Rough figures, taken from calculations and perturbed at random

Formula	Symmetry	System	Theory	Remark	(0 0 1) in-plane migration barrier [eV]
hexagonal aluminum nitride	P6₃mc, #186	diffusion of N-site S via N vacancies, wurtzite, +2 charge state	approximate HSE	The guest and the vacancy have formal charges of one sign, so they may repel, and be kept together only by the definition	4.51